Estimated by a model fitted to DFT

crystal & space group & system & functional & result \\
\hline
hexagonal GaN & - & Ge_Ga substitutional defect and a single Ag atom replacing Ga side by side & ML-predicted HSE06 & binding energy of the pair in charge state +1 0.21 eV \\
4H-SiC & - & nearest-neighbour pair of the Mg-on-Si substitution and the Pd-on-Si substitution & ML-estimated HSE06 & binding energy when E_F lies at the valence band's top 0.17 eV \\
zinc-blende SiGe & F-43m & Pt on Si's site next to a vacancy of Ge, an ordered alloy & ML-estimated HSE06 & binding energy (Fermi level at mid-gap) 2.51 eV \\
HfZrO4 & Pc & Ta_Hf substitutional defect immediately neighbouring the Ge_Hf substitutional defect, an ordered alloy & ML-HSE06 & pair binding energy at total charge -5 -0.51 eV \\